Predictions of a model fitted to DFT for materials that may not exist (not first-principles results)

formula  functional  remark  estimated Tauc band gap [eV]
amorphous HfCaOx (Hf:Ca = 72:28)  ML-r2SCAN with HSE06's shift  a learned potential made the glass; this method failed a lab check  5.58
amorphous KPSiOx (K:P:Si = 58:22:20)  ML-r2SCAN with HSE06's shift  a learned potential made the glass; this method failed a lab check  5.63